W(110)/ML α-In$_2$Se$_3$ (tetrahedral In down) was studied in ML-r²SCAN+rVV10 with HSE06 band edges (remark: this method failed a lab check), where its electron Schottky barrier equals 0.49 eV.

Within ML-HSE06 + SOC, the InAs$_{1-x}$P$_x$ (x = 0.5)–GaP$_{1-x}$Sb$_x$ (x = 0.6875) heterointerface grown on InP(001) (remark: this method failed a lab check) is found to have a valence-band offset (InAs$_{0.5}$P$_{0.5}$ minus GaP$_{0.3125}$Sb$_{0.6875}$) of -0.57 eV.

Ag$_2$ZrSe$_3$ (#1) was studied in ML-DFT-r2SCAN, where its effective mass of holes equals 0.72 m₀.

Within ML-DFT-r2SCAN, Sc$_3$Ni$_4$Ga (#166) is found to have a ħω_p of 4.33 eV.

Within ML-HSE06 + SOC, In0.5Ga0.5As/In0.125Al0.625Ga0.25As0.1875Sb0.8125 on GaSb(001) (remark: this method failed a lab check) is found to have a conduction-band offset (In$_{0.125}$Al$_{0.625}$Ga$_{0.25}$As$_{0.1875}$Sb$_{0.8125}$ minus In$_{0.5}$Ga$_{0.5}$As) of 1.22 eV.

Within an ML model of a dielectric-dependent hybrid + SOC, the SrZrO$_3$–PbHf$_x$Ti$_{1-x}$O$_3$ (x = 0.25) heterointerface grown on Ba$_{0.5}$Sr$_{0.5}$Hf$_{0.5}$Sn$_{0.5}$O$_3$(001) (remark: this method failed a lab check) is found to have a valence-band offset (SrZrO$_3$ minus PbHf$_{0.25}$Ti$_{0.75}$O$_3$) of -1.42 eV.

Ag(111)/ML GeS was studied in ML-r²SCAN+rVV10, where its W$_{ad}$ (unrelaxed) equals 0.81 J/m².

Zn(IO$_3$)(OH) (#9) was studied in ML-r²SCAN+rVV10, where its CBM effective mass equals 1.76 m₀.

Within ML-r²SCAN+rVV10 with HSE06 band edges, a RuAl(110)/YTaO$_4$(−111) stack is found to have an electron Schottky barrier of 1.87 eV.

β-Al0.25Ga1.75O3/β-Al0.75In0.5Ga0.75O3 on β-AlGaO3(001) was studied in an ML model of a dielectric-dependent hybrid + SOC (remark: this method failed a lab check), where its conduction-band offset (β-Al$_{0.75}$In$_{0.5}$Ga$_{0.75}$O$_3$ minus β-Al$_{0.25}$Ga$_{1.75}$O$_3$) equals -0.26 eV.

Within ML-r²SCAN+rVV10, CaWO$_4$(001) (I4$_1$/a)/CaI$_2$(0001) (P-3m1) (remark: this method failed a lab check) is found to have a work of interfacial separation of 0.23 J/m².

A (110)-oriented surface of CuB6SbS11 (P2_1/c) was studied in ML-DFT-r2SCAN, where its VBM depth below vacuum equals 5.55 eV.